Ir (Fm-3m), dilute As solute | ML-r²SCAN | enthalpy of solution from the pure element: 1.61 eV
tetragonal Rb2ZnSnTe4 (I-42m, No. 121) | ML-evGW0 | predicted bandgap energy: 1.96 eV
trigonal CaNbVO6 (P-31c, No. 163) | ML-r²SCAN | effective hole mass: 3.13 m_0
ScB12 contact on F-terminated diamond(100) | ML-r²SCAN | specific interface energy γ_i: -2.01 J m⁻²
trigonal NiSnWO6 (P-31c, No. 163) | ML-HSE | ΔE_f: -1.76 eV/atom
amorphous Si72Mg20La8 oxynitride with 36% N | an ML model of a learned potential | mass density (ρ): 3.10 g/cc
YPd3 contact on AlGaAs2(110) | ML-r²SCAN | specific interface energy γ_i: 0.32 J m⁻²
monoclinic ordered AgSn0.5Si0.5Se0.5S1.5 (Cm, No. 8) | ML-r²SCAN | static dielectric constant κ: 17.8
orthorhombic Zr5Fe2SnRuRh5 (Pmm2, No. 25) | ML-r²SCAN | modulus of rigidity (G): 61 GPa
tetragonal Sr2EuSbCl3 (P4/mmm, No. 123) | ML-r2SCAN+rVV10 | effective hole mass: 11.1 m_0
In0.0625Al0.8125Ga0.125As0.9375Sb0.0625/In0.125Al0.625Ga0.25As0.125P0.875 heterojunction, strained to GaAs (001) | ML-HSE06 + spin-orbit coupling (remark: this method failed a lab check) | VBO (first layer − the second layer): 0.40 eV
MgZn3O4 (Pmn21), (110) surface | ML-r²SCAN | r²SCAN adsorption energy of H2O: -1.22 eV